{"compound": "Sr2Ca2AlSb5O18", "space_group": "C2/m, monoclinic", "method": "ML-r2SCAN+rVV10", "CBM effective mass [m_e]": 0.43}
{"compound": "amorphous Ge11Te56Se33", "method": "ML-r2SCAN+rVV10", "remark": "a learned potential made the glass", "E-modulus [GPa]": 17.3}